{"formula": "a-SiLaPOx (Si:La:P = 53:26:21)", "xc": "ML-r²SCAN+rVV10", "remark": "a learned potential made the glass", "mass density [g/cm^3]": 3.5}
{"formula": "a-Hf–Te–Se (19 at.% Hf, 17 at.% Te and 64 at.% Se)", "xc": "ML-r²SCAN+rVV10", "remark": "a learned potential made the glass", "mass density [g/cm^3]": 6.1}